Predictions of a model fitted to DFT for materials that may not exist (not first-principles results):

[ML-r2SCAN+rVV10] glassy Al–Zr–Ta–Bi–O (24.3 at.% Al, 7.5 at.% Zr, 3 at.% Ta, 2.6 at.% Bi and 62.7 at.% O) (remark: a learned potential made the glass): formation energy per atom = -3.18 eV atom⁻¹
[ML-r2SCAN+rVV10] glassy B–Sr–Si–O (17.7 at.% B, 12.1 at.% Sr, 10.5 at.% Si and 59.7 at.% O) (remark: a learned potential made the glass): formation energy per atom = -2.94 eV atom⁻¹
[ML-r2SCAN+rVV10] glassy ZrAgTeSe (atomic ratio Zr:Ag:Te:Se = 13:8:33:46) (remark: a learned potential made the glass): formation energy per atom = -0.27 eV atom⁻¹
[ML-r2SCAN+rVV10] amorphous As82B18 oxide (remark: a learned potential made the glass): formation energy per atom = -1.62 eV atom⁻¹
[ML-r2SCAN] non-crystalline FeInNbB (atomic ratio Fe:In:Nb:B = 80:8:4:8) (remark: a learned potential made the glass): formation energy per atom = 0.14 eV atom⁻¹
[ML-r2SCAN+rVV10] glassy Al–Si–Y–O (28.1 at.% Al, 7.3 at.% Si, 3.1 at.% Y and 61.5 at.% O) (remark: a learned potential made the glass): formation energy per atom = -3.22 eV atom⁻¹
[ML-r2SCAN+rVV10] glassy Al–Mg–Ge–O (25.4 at.% Al, 14.4 at.% Mg, 2.5 at.% Ge and 57.6 at.% O) (remark: a learned potential made the glass): formation energy per atom = -3.03 eV atom⁻¹
[ML-r2SCAN+rVV10] amorphous La62Ga38 oxide (remark: a learned potential made the glass): formation energy per atom = -3.11 eV atom⁻¹